| Crystal | Symmetry | Case | Functional | Remark | Result |
|---|---|---|---|---|---|
| Na2AuBiS4(1 0 0) | Pbam | - | ML-DFT (r2SCAN) | - | ionization potential (IP) 5.42 eV |
| Na(110)/SrF2(110) (fluorite type) interface | - | - | ML-r2SCAN+rVV10 with HSE06 band edges | - | ΦBn 1.81 eV |
| AgCuPtS2 | P21/c | - | ML-DFT (r2SCAN) | - | ΔHf -0.27 eV/atom |
| melt-quenched amorphous Si0.43Ti0.35B0.22O1.89 | - | - | ML-r2SCAN+rVV10 | a learned potential made the glass | modulus of elasticity 59 GPa |
| Sc2FePt | I41/a | (102) surface | ML-DFT (r2SCAN) | - | WF 3.42 eV |
| HfZnNi6(20-21) | P-6m2 | - | ML-RPBE | - | RPBE ΔE_ads(*H) -0.71 eV |
| lanthanum indate | P63cm | neutral In vacancy, In-rich | ML-DFT (r2SCAN) | - | E_f 8.00 eV |
| melt-quenched amorphous W–Ge–As (20 at.% W, 20 at.% Ge and 60 at.% As) | - | - | ML-r2SCAN+rVV10 | a learned potential made the glass | modulus of elasticity 63 GPa |
| a-SiO2/(W,Sc)Ox/a-HfO2 (W:Sc = 75:25 in the interlayer) | - | - | ML-DFT (r2SCAN) | a learned potential made the glass; this method failed a lab check; the HfO2 is largely crystalline | shift in threshold voltage -0.156 V |
| Cu3Zr on amorphous HfSiO4, with 7 interfacial O atoms per nm² | - | - | ML-DFT (r2SCAN) | a learned potential made the glass | unrelaxed work of separation 2.45 J/m^2 |
| La2SiO | P4/nmm | - | ML-DFT (r2SCAN) | without LO-TO splitting | top zone-centre optical mode 392 cm^-1 |
| platinum disulfide | P-3m1 | F-on-S substitution | ML-hybrid DFT (HSE06) | further charges may be stable | (0/+) defect level above the top of the valence band 0.58 eV |